MoBa3O6 in R-3
functional: ML-r2SCAN
electronic permittivity: 4.14

Al2ZnGe2 in P-3m1, (0001)-oriented surface
functional: ML-r2SCAN
adsorption energy of H2O by r2SCAN: -0.68 eV

Sr3PbZr4P8O32 in P-1
functional: ML-PBEsol
energy of formation: -2.79 eV per atom

Cu3RhHf2 in P4mm
functional: ML-r2SCAN
plasma frequency: 3.48 eV